# Values estimated by a neural network for real and hypothetical materials (not simulated directly)

compound; symmetry; functional; remark; result
rock-salt MgO(100) with a bcc Nb(110) overlayer; -; ML-r²SCAN+rVV10 with HSE06 band edges; this method failed a lab check; n-type Schottky barrier height 2.61 eV
Co4 Ir1 La1 Ni12(01-12) surface; P3m1, trigonal; ML-r2SCAN meta-GGA; -; specific surface energy 2.02 J m-2
Ba4Ge5Si2; P2/m; ML-r2SCAN meta-GGA; -; formation enthalpy -0.56 eV atom⁻¹
K0.5Na0.5TaO3/La0.5Bi0.5GaO3 interface, (001) orientation, at the in-plane lattice constant of SrTiO3; -; an ML model of a dielectric-dependent hybrid with spin–orbit coupling; this method failed a lab check; valence-band offset (first layer minus the second layer) -0.90 eV
In2 Nb1 P3; P-421m, tetragonal; ML-DFT (PBEsol); -; ρ(300 K) 63 μΩ cm
F4 Rb1; P1, triclinic; ML-r2SCAN meta-GGA; -; effective mass of electrons 9.7 m0
AgMg(110) on GeO2(110) (rutile structure); -; ML-r²SCAN+rVV10; this method failed a lab check; interfacial work of separation 1.75 J m-2
largely disordered AuTl/a-Al2O3 interface, with 2 O/nm² at the interface; -; ML-r2SCAN meta-GGA; "a learned potential made the glass; this method failed a lab check"; metal gate effective work function 4.92 eV